{"compound": "N in Ru at 900 K", "method": "ML-r2SCAN", "Gibbs energy of GB segregation [eV]": -1.08}
{"compound": "monoclinic Hf-Zn-Ga-Co compound Hf₈ZnGa₁₀Co₃", "space_group": "P2/m", "method": "ML-r2SCAN", "estimated band gap [eV]": 0.00}
{"compound": "Zr5InPb3", "space_group": "P63/mcm", "method": "ML-r2SCAN", "ħω_p [eV]": 2.57}
{"compound": "cubic CaZn₇Cd₈Te₂S₁₄", "space_group": "F-43m", "system": "Caᵢ migration, ion charge: 2, path: the easiest", "method": "ML-r2SCAN on a learned potential's paths", "migration barrier E_m [eV]": 0.86}
{"compound": "amorphous Se55Al45 oxide", "method": "ML-r2SCAN", "remark": "a learned potential made the glass", "static relative permittivity ε_r": 7.20}
{"compound": "Ga₀.₅In₀.₅P/ZnTe₀.₀₆₂₅Se₀.₉₃₇₅ heterostructure, pseudomorphic on Zn₀.₄₃₇₅Mg₀.₅₆₂₅S(001)", "method": "ML-HSE06 with spin–orbit coupling", "remark": "this method failed a lab check", "electron barrier from In₀.₅Ga₀.₅P into ZnSe₀.₉₃₇₅Te₀.₀₆₂₅ [eV]": -0.04}
{"compound": "rhombohedral Bi₆SeO₁₂", "space_group": "R-3", "method": "ML-HSE06", "estimated band gap [eV]": 2.90}
{"compound": "monoclinic Na₆Al₂ZnIn₃Ni₆", "space_group": "Cm", "method": "ML-r2SCAN", "ħω_p [eV]": 3.81}